| compound | space group | theory | remark | result |
|---|---|---|---|---|
| Mn₉Si₃O₂₂ (110) surface | P4₂/mnm | ML-r2SCAN+U+rVV10 | - | ionisation energy 7.00 eV |
| amorphous Zr77Mo23 oxide | - | ML-r2SCAN meta-GGA | a learned potential made the glass | static k value 21.4 |
| W₃Al–a-SiO₂ interface | - | ML-r2SCAN meta-GGA | a learned potential made the glass; this method failed a lab check | EWF 4.09 eV |
| Mn₇SnO₈ | P1 | ML-r2SCAN+U | - | compression modulus 105 GPa |
| PbMgAsO4 | P-1 | ML-r2SCAN meta-GGA | - | high-frequency dielectric constant ε_∞ 3.84 |
| Sc₂TiC₂ | C2/m | ML-r2SCAN meta-GGA | - | r2SCAN plasma frequency 2.47 eV |
| Ca2Zn3Cu3O8 | Cmmm | ML-PBEsol+U | - | high-frequency dielectric constant ε_∞ 6.45 |
| ZrIr₂ on a 6H-SiC(0001̄) substrate | - | ML-r2SCAN meta-GGA | - | interfacial energy 1.21 J/m2 |